Surrogate-model predictions

Within estimated r2SCAN+rVV10, P42/mnm IrO2(110) on F-43m Li2AgSb(100) (remark: this method failed a lab check: work of separation) is found to have an ideal work of separation of 2.33 J/m². Within estimated r2SCAN+rVV10, a fcc lead(111)/chalcopyrite copper aluminum ditelluride (103) stack (remark: this method failed a lab check: work of separation) is found to have an ideal work of separation of 0.71 J/m². an orthorhombic cobalt digermanide (201)/fcc palladium(110) stack was studied in estimated r2SCAN+rVV10, where its ideal work of separation equals 3.77 J/m². Within estimated r2SCAN+rVV10, a C15 LuIr₂(111)/half-Heusler ThNiSn(110) stack (remark: this method failed a lab check: work of separation) is found to have an ideal work of separation of 3.51 J/m². a tetragonal zirconium trialuminide (101)/cubic germanium(110) stack was studied in estimated r2SCAN+rVV10 (remark: this method failed a lab check: work of separation), where its ideal work of separation equals 2.35 J/m². a tetragonal Nb₅Se₄(100)/rhombohedral alumina(011̄2) stack was studied in estimated r2SCAN+rVV10 (remark: this method failed a lab check: work of separation), where its ideal work of separation equals 0.45 J/m². Within estimated r2SCAN+rVV10, a rhombohedral aluminum carbide (0001)/rhombohedral MgAl₂Se₄(0001) stack is found to have an ideal work of separation of 0.31 J/m². a monoclinic scandium tantalate (110)/cubic indium arsenide (110) stack was studied in estimated r2SCAN+rVV10, where its ideal work of separation equals 0.5 J/m². C2/m TaAs2(10-1) on Pnma PdGe(101) was studied in estimated r2SCAN+rVV10, where its ideal work of separation equals 2.17 J/m². Within estimated r2SCAN+rVV10, an orthorhombic nickel germanide (101)/tetragonal tin(110) stack is found to have an ideal work of separation of 2.01 J/m². Within estimated r2SCAN+rVV10, W-terminated ditungsten boride (001) (CuAl2 type) covered by zinc(0001) (remark: this method has passed no lab check, and failed one on pairs that react) is found to have an ideal work of separation of 3.51 J/m². a cubic titanium nitride (100)/trigonal Li₂CeP₂(0001) stack was studied in estimated r2SCAN+rVV10 (remark: this method failed a lab check: work of separation), where its ideal work of separation equals 0.78 J/m². an orthorhombic strontium bismuth tantalate (100)/trigonal AgScSe₂(101̄0) stack was studied in estimated r2SCAN+rVV10, where its ideal work of separation equals 1.03 J/m². Within estimated r2SCAN+rVV10, a tantalum nitride (112̄0) [P6̄m2]/hexagonal gallium nitride (112̄0) stack (remark: this method failed a lab check: work of separation) is found to have an ideal work of separation of 2.85 J/m². Within estimated r2SCAN+rVV10, a hexagonal vanadium aluminum carbide (0001)/hexagonal BaAgSb(0001) stack (remark: this method failed a lab check: work of separation) is found to have an ideal work of separation of 0.82 J/m². a kesterite CZTS(001)/tetragonal barium molybdate (001) stack was studied in estimated r2SCAN+rVV10, where its ideal work of separation equals 0.82 J/m². Within estimated r2SCAN+rVV10, P63/mmc VP(10-10) on P6/mmm ThIr5(0001) is found to have an ideal work of separation of 4.28 J/m². Within estimated r2SCAN+rVV10, P4/mbm Hf3Ge2(100) on Fm-3m LiF(100) (remark: this method failed a lab check: work of separation) is found to have an ideal work of separation of 0.77 J/m². P6/mmm FeSn(0001) on P6/mmm SrPd5(0001) was studied in estimated r2SCAN+rVV10, where its ideal work of separation equals 3.82 J/m². Within estimated r2SCAN+rVV10, a cubic iridium(111)/fcc aluminum(110) stack is found to have an ideal work of separation of 4.99 J/m². Cc Cu2GeS3(010) on P-3m1 CaCd2Sb2(0001) was studied in estimated r2SCAN+rVV10, where its ideal work of separation equals 0.6 J/m². thorium dioxide (110) (fluorite type) covered by indium(101) was studied in estimated r2SCAN+rVV10 (remark: this method failed a lab check: a work of adhesion's change between two substrates), where its ideal work of separation equals 0.79 J/m². Within estimated r2SCAN+rVV10, a tetragonal tin(101)/orthorhombic SrCaSi(101) stack (remark: this method failed a lab check: work of separation) is found to have an ideal work of separation of 1.55 J/m². a hexagonal holmium(101̄1)/orthorhombic AlInN₂(110) [wurtzite (10-10)] stack was studied in estimated r2SCAN+rVV10 (remark: this method failed a lab check: work of separation), where its ideal work of separation equals 2.97 J/m². an orthorhombic Cu₂SnTe₃(010)/fcc nickel(100) stack was studied in estimated r2SCAN+rVV10, where its ideal work of separation equals 2.14 J/m². a fcc palladium(111)/rhombohedral KSmS₂(0001) stack was studied in estimated r2SCAN+rVV10 (remark: this method failed a lab check: work of separation), where its ideal work of separation equals 0.46 J/m². Within estimated r2SCAN+rVV10, Fm-3m Ag(111) on P3121 GeO2(01-11) (remark: this method failed a lab check: work of separation) is found to have an ideal work of separation of 1.8 J/m². Pnma Cr3C2(001) on F-43m LiAlSi(110) was studied in estimated r2SCAN+rVV10 (remark: this method failed a lab check: work of separation), where its ideal work of separation equals 2.83 J/m². Within estimated r2SCAN+rVV10, a tetragonal V₈N(110)/NiAs-type rhodium monotelluride (101̄0) stack is found to have an ideal work of separation of 3.4 J/m². Within estimated r2SCAN+rVV10, an orthorhombic potassium cuprate(III) (110)/rhombohedral MgPSe₃(0001) stack is found to have an ideal work of separation of 0.22 J/m². a C40 tantalum digermanide (101̄0)/rhombohedral barium titanate (112̄0) stack was studied in estimated r2SCAN+rVV10 (remark: this method failed a lab check: work of separation), where its ideal work of separation equals 1.68 J/m². Within estimated r2SCAN+rVV10, Amm2 BaTiO3(100) on P63/mmc CuAlO2(10-10) is found to have an ideal work of separation of 0.92 J/m².